Neural-network predictions for real and hypothetical materials:

[ML-DFT (r2SCAN)] ScNiAu₂Ga₄ in R-3m: estimated E_gap = 0.00 eV